# Approximate values from a learned model for materials that may not exist (not simulated directly)

| compound | space group | theory | formation energy per atom [eV/atom] |
|---|---|---|---|
| TaTe | P4/nmm | ML-r2SCAN+rVV10 | -0.24 |